Estimates for ideal, clean interfaces

## I-42d CdGeAs2(100) on I-42d MgGeP2(001)
estimated r²SCAN+rVV10 results
work of separation: 1.64 J/m²

## Fd-3m MgCu2(100) on Pm-3m YbHg(100)
estimated r²SCAN+rVV10 results
work of separation: 2.24 J/m²

## Fd-3m ZrMo2(100) on a P-3m1 MgCl2(0001) substrate
estimated r²SCAN+rVV10 results
remark: this method failed a lab check: work of separation
work of separation: 0.47 J/m²

## Au(001)/TaSi2(10−11) interface
estimated r²SCAN+rVV10 results
remark: this method has passed no lab check, and failed one on pairs that react
work of separation: 2.86 J/m²

## Pm-3m LaSn3(100) on Pm-3n Mo3Ge(110)
estimated r²SCAN+rVV10 results
work of separation: 3.55 J/m²

## P6/mmm CoSn(0001) on a Cmc2_1 MoP2(010) substrate
estimated r²SCAN+rVV10 results
work of separation: 2.67 J/m²

## P6_3/mmc LiNbO2(0001) on a P-3m1 Ba5Nb4O15(0001) substrate
estimated r²SCAN+rVV10 results
work of separation: 1.98 J/m²

## P6_3mc Ru7B3(10-10) on a P4_2/mnm MoO2(100) substrate
estimated r²SCAN+rVV10 results
work of separation: 1.84 J/m²

## P6_3mc CdSe(11-20) on a Fm-3m ZrO2(110) substrate
estimated r²SCAN+rVV10 results
work of separation: 0.64 J/m²

## Pnma HfSi(001) on a C2/m Lu2Si2O7(110) substrate
estimated r²SCAN+rVV10 results
remark: this method failed a lab check: work of separation
work of separation: 1.19 J/m²

## Ag(111) on Ta-ended Ta2N(0001) (ε-Fe2N structure)
estimated r²SCAN+rVV10 results
remark: this method has passed no lab check, and failed one on pairs that react
work of separation: 3.22 J/m²

## Fd-3m LaNi2(110) on a Pm-3m Sr3BiN(110) substrate
estimated r²SCAN+rVV10 results
remark: this method failed a lab check: work of separation
work of separation: 1.64 J/m²

## Pm-3m FeCo(110) on P6222 NbSi2(10-10)
estimated r²SCAN+rVV10 results
work of separation: 4.08 J/m²

## I-4 Zr3Te(100) on P-4m2 Ga2AsP(001) [zincblende (100)]
estimated r²SCAN+rVV10 results
remark: this method failed a lab check: work of separation
work of separation: 2.57 J/m²